AgMoO$_3$ (R$\bar{3}$c) was studied in ML-DFT (r2SCAN), where its plasma frequency equals 4.11 eV. CrTiAl$_4$ (C2/m) was studied in ML-DFT (r2SCAN), where its plasma frequency equals 2.94 eV. Within ML-DFT (r2SCAN), CaZn$_3$Ga$_4$Ru$_2$ (Cmmm) is found to have a plasma frequency of 3.83 eV. PaMg$_{12}$Al$_3$ (P4/mmm) was studied in ML-DFT (r2SCAN), where its plasma frequency equals 4.14 eV. Within ML-DFT (r2SCAN), Ti$_3$Nb$_{10}$Ni$_2$ (P4mm) is found to have a ħω_p (r²SCAN) of 4.10 eV. Sc$_2$Zn$_3$Ga (Fmmm) was studied in ML-DFT (r2SCAN), where its plasma frequency equals 4.33 eV. Sr$_2$CaCo$_6$Tc$_3$Pd$_7$Pt$_5$ (Cmmm) was studied in ML-DFT (r2SCAN), where its plasma frequency equals 2.93 eV. Within ML-DFT (r2SCAN), UCo$_4$Sn (F$\bar{4}$3m) is found to have a plasma frequency of 2.17 eV.